compound; space group; functional; remark; result
rhombohedral RbNdS2(0001) grown on orthorhombic Bi2TeO6(110); -; ML-r2SCAN+rVV10; this method failed a lab check; work of separation 0.58 J/m²
MnCuCa2; Fm-3m; ML-DFT (r2SCAN); -; predicted band gap 0.00 eV